Estimates, from a fitted model

For each compound: ML-estimated energy gap [eV]; ML-estimated highest phonon frequency [cm-1]; ML-estimated melting point [K]; ML-estimated compression modulus [GPa]; ML-estimated shear modulus [GPa]
Cd3In6Mo6Se28W2: 0.9 320 1224 43.4 20.9
GeP2: 1.5 430 990 41.5 31.2
O2ReSSn: 1.2 660 1219 59 36.6
Ag2Ge4Pd3S12: 1.9 450 952 25.7 13.3
Sn0.98In0.02S: 1.1 270 1096 33.8 20.7
Cd0.8Ga2.1Ag0.1Te3.96Se0.04: 1.4 220 1056 33.1 17.6
HfS1.84Se0.16: 1.7 330 1694 40.5 27.4
Ir0.5In0.5O2: 0.51 730 1543 219 79
BaCuO3Pr: 2.8 630 1695 85 32.8
Te0.99Se0.01: 0.35 150 695 19.3 16.4
Ti0.95Ge0.05O2: 3.2 830 1926 202 88
Zn0.03Cu0.97GeO3: 3.5 870 1430 46.5 31.7
Ag2O10Ti3Y2: 2.9 810 1643 153 66
AuFe2KO5: 1.6 740 1381 97 38.5
CdO4Pr2: 3.5 550 1903 119 45.8
GaRbSe2: 2.7 270 1065 23.8 11.4
Mg2N3Sb (space group P6_3mc): 2.8 750 1637 116 64
K0.2Rb0.8InS2: 3.1 350 1191 26.0 13.1
BaLa4Hf4O15: 5.2 740 2467 161 80
AgGeKTe3: 0.80 240 793 20.4 9.2
Ba0.43Co2Cu0.57As2O8: 2.5 950 1325 78 36.7
HMnC3N3: 3.4 3100 682 26.6 14.3
ZnIn2Se2.92Te1.08: 1.7 220 1250 36.0 18.7
Sr3MgC2O8: 6.7 1400 1577 86 44.7
Ge0.99Ti0.01O2: 4.7 920 1438 111 67
LiPSr: 2.1 390 1585 46.4 37.2
Sr0.6Fe0.4Se: 1.1 250 1476 43.6 20.8
NaLi0.94Tl0.06ZnSe2: 2.4 350 1145 35.9 18.6
Bi1.71In0.29Se3: 0.56 180 989 44.6 18.0
Cs3Sb2F9: 5.2 530 715 14.9 8.2
Ge2Te3: 1.0 280 686 23.8 10.9
Pb0.98Eu0.02S: 0.48 74 1377 54 29.7